Within ML-r2SCAN+rVV10, amorphous silicon aluminum boron oxynitride (Al/(Si+Al+B) = 0.34, B/(Si+Al+B) = 0.13, N/(N+O) = 0.22) (remark: a learned potential made the glass) is found to have a Young's modulus of 112 GPa. Within ML-r2SCAN+rVV10 with HSE06 band edges, rhombohedral MoS$_2$ (0001) deposited on Ca$_3$GeO (110) is found to have a valence offset (film less substrate) of -1.1 eV. Mn3CdGa4O12 [P1] was studied in ML-r2SCAN+U, where its hole mass equals 4 m_e. $\mathrm{As_{Ho}}$ in Li$_2$Ho$_2$As$_2$O$_9$ [P6$_3$] was studied in ML-r2SCAN with HSE06 band edges (remark: further charges may be stable; 4f levels left out), where its transition level above valence band (+1/0) equals 1.4 eV. $\mathrm{As_{i}}$ in Cd$_3$Al$_2$As$_4$ [C2/c] was studied in ML-r2SCAN+rVV10 with HSE06 band edges (remark: further charges may be stable), where its transition level above valence band (0/-1) equals 0.6 eV. the interface between RhAs and In$_2$AsP (001) was studied in ML-r2SCAN with HSE06 band edges (remark: this method failed a lab check), where its electron barrier equals 0.0 eV. Within ML-r2SCAN, Ni2Sb2O7 [Fd-3m] is found to have an estimated band gap of 1.1 eV. V$_2$B$_3$ (010) on top of ScAlCO (10$\bar{1}$1) was studied in ML-r2SCAN+rVV10 with HSE06 band edges (remark: this method failed a lab check), where its electron barrier equals 0.5 eV. Within ML-r2SCAN+rVV10, Zn (0001)/rock salt-structured KBr (110) (remark: this method failed a lab check) is found to have a work of separation of 0.3 J/m². Within ML-LDA, a (023)-oriented Pb$_3$GaN surface [Cmcm] is found to have a surface energy of 0.4 J/m². Within ML-r2SCAN, an Al$_3$W/HfO$_2$ gate stack (remark: a learned potential made the glass) is found to have a unrelaxed work of separation of 1.9 J/m². Within ML-r2SCAN with HSE06's shift, amorphous zinc magnesium oxynitride (Mg/(Zn+Mg) = 0.09, N/(N+O) = 0.16) (remark: a learned potential made the glass; this method failed a lab check) is found to have an estimated Tauc gap of 2.1 eV. Within ML-r2SCAN, Sr6(BV4O16)(VO4) [P-1] (remark: without LO-TO splitting) is found to have a top optical phonon of 1108 cm⁻¹. Within ML-r2SCAN+rVV10, Yb3NdBi3 [I-43d] (remark: 4f levels left out) is found to have an estimated band gap of 0.0 eV. The (0001) surface of Sc2GeC [P63/mmc] was studied in ML-BEEF-vdW, on RPBE's structures, where its adsorption energy of H by BEEF-vdW equals -1.2 eV. Within ML-r2SCAN, Cu2GeO3 [P-1] is found to have an energy of formation of -1.1 eV per atom. The (010) surface of Ag2BeSiSe4 [Pc] was studied in ML-r2SCAN, where its surface energy equals 0.2 J/m². amorphous Pb43W35Nb12Si10 oxide was studied in ML-r2SCAN+rVV10 (remark: a learned potential made the glass), where its Young's modulus equals 36 GPa. a (101)-oriented CoC surface [Pmma] was studied in ML-r2SCAN, where its work function equals 4.8 eV. Within ML-PBEsol, CaMg$_7$Bi$_8$ [P$\bar{1}$] is found to have a resistivity at 300 K of 64 μΩ cm. NbGa$_5$Fe$_9$ [P4/nmm] was studied in ML-r2SCAN, where its estimated band gap equals 0.0 eV. Within ML-HSE06 + SOC, the Al$_{0.5}$Ga$_{0.5}$As$_{0.125}$P$_{0.875}$/Al$_{0.6875}$In$_{0.3125}$As interface on GaAs(001) (remark: this method failed a lab check) is found to have a hole barrier from the first layer into the second of -0.3 eV. Within ML-r2SCAN+U+rVV10, Te$_3$Mo$_2$O$_{15}$ [P3] is found to have a shear modulus of 63 GPa. amorphous La2Ca2O5 on GaN was studied in ML-r2SCAN with hybrid band edges (remark: a learned potential made the glass; this method failed a lab check), where its electron barrier equals 1.4 eV. PdCu$_5$Ru$_6$ [Cmmm] was studied in ML-r2SCAN, where its plasma frequency equals 4.5 eV. $\mathrm{O_{i}}$ in Ca$_2$MgO$_3$ [P$\bar{3}$m1] was studied in ML-r2SCAN with HSE06 band edges (remark: further charges may be stable), where its transition level above valence band (+1/0) equals 0.7 eV. Within ML-r2SCAN+rVV10 with HSE06 band edges, V (110)/β-YF3-structured YF$_3$ (001) is found to have an electron barrier of 3.4 eV. Within ML-r2SCAN with hybrid band edges, the Zr$_{0.3}$Si$_{0.7}$O$_2$/monolayer WSe$_2$ insulator-semiconductor interface (remark: a learned potential made the glass; this method failed a lab check) is found to have an electron barrier of 1.8 eV. Within an ML model of the study of adsorption in HSE06+D4 (starting from r2SCAN's structures), a (100)-oriented Ca$_3$HfPt$_4$ surface [I4/mmm] is found to have an adsorption energy of O by HSE06+D4 of -1.5 eV. A neutral Pt vacancy in Pt5Au4 [I4/mmm] (Pt-rich) was studied in ML-r2SCAN, where its defect formation energy equals 0.3 eV. The (103) surface of SrPd2Si2 [I4/mmm] was studied in ML-r2SCAN, where its surface energy equals 0.9 J/m². Strontium vacancy ($\mathrm{V_{Sr}}$) diffusion in Sr$_3$Ir$_2$ [R$\bar{3}$] (path: the easiest) was studied in ML-r2SCAN on a learned potential's paths, where its migration barrier equals 0.6 eV.